# Estimates from a network trained on simulations for known or invented materials (not calculations)

Calculations on AgAuNbZr in P4mm, tetragonal with ML-r2SCAN meta-GGA yield a colour CIELAB (L*) of 80.2. With ML-r2SCAN meta-GGA, we obtain for Er2Ta2C3 in C2/m a colour CIELAB (L*) of 70.4. Calculations on Al3Ca3FeTa2 in P-62m, hexagonal with ML-r2SCAN meta-GGA yield a colour CIELAB (L*) of 78.4. With ML-r2SCAN meta-GGA, we obtain for MnRh3 in P-6m2, hexagonal a colour CIELAB (L*) of 86.8. Calculations on CdSb4Zr6 in Cmcm, orthorhombic with ML-r2SCAN meta-GGA yield a colour CIELAB (L*) of 73.7. With ML-r2SCAN meta-GGA, we obtain for Pt2Sn3 in P2_1/m, monoclinic a colour CIELAB (L*) of 80.7. With ML-r2SCAN+rVV10, we obtain for Bi2CaSb2 in C2/m, monoclinic a colour CIELAB (L*) of 81.3. With ML-r2SCAN meta-GGA, we obtain for C3Hf3NNb in Pm-3m, cubic a colour CIELAB (L*) of 62.5. With ML-r2SCAN meta-GGA, we obtain for GaHfN2Sc4 in P-6m2, hexagonal a colour CIELAB (L*) of 73.2. Calculations on LaPtZn4 in Cmcm, orthorhombic with ML-r2SCAN meta-GGA yield a colour CIELAB (L*) of 84.2. With ML-r2SCAN meta-GGA, we obtain for AuInSc in Cm, monoclinic a colour CIELAB (L*) of 78.3. Calculations on In2IrLi in Fm-3m, cubic with ML-r2SCAN+rVV10 yield a colour CIELAB (L*) of 69.0. Calculations on AsIr2Pa in Cmcm, orthorhombic with ML-r2SCAN meta-GGA yield a colour CIELAB (L*) of 76.0. Calculations on Ga5Pt6Si in R-3, rhombohedral with ML-r2SCAN meta-GGA yield a colour CIELAB (L*) of 77.4. With ML-r2SCAN meta-GGA, we obtain for N5Na3Ti3V4 in R-3m, rhombohedral a colour CIELAB (L*) of 74.5. With ML-r2SCAN meta-GGA, we obtain for Ca2CrIr11La16 in P2/c, monoclinic a colour CIELAB (L*) of 73.2. With ML-r2SCAN meta-GGA, we obtain for CeCu4Si in F-43m, cubic a colour CIELAB (L*) of 81.8. With ML-r2SCAN+rVV10, we obtain for Fe4SSe2Si in P2/m, monoclinic a colour CIELAB (L*) of 75.3. With ML-r2SCAN meta-GGA, we obtain for Be2Pt3Th in P6/mmm, hexagonal a colour CIELAB (L*) of 80.0. With ML-r2SCAN meta-GGA, we obtain for B4CaNi3Sr in I4/mmm, tetragonal a colour CIELAB (L*) of 74.6. With ML-r2SCAN meta-GGA, we obtain for Ba21Al40 in P31m a colour CIELAB (L*) of 79.2. With ML-r2SCAN+rVV10, we obtain for La2NTe in R-3m, rhombohedral a colour CIELAB (L*) of 53.5. Calculations on Zr14CoIrRu in I4/mmm with ML-r2SCAN meta-GGA yield a colour CIELAB (L*) of 80.8. With ML-r2SCAN meta-GGA, we obtain for Sr4LaGe5 in P4/mmm a colour CIELAB (L*) of 71.6.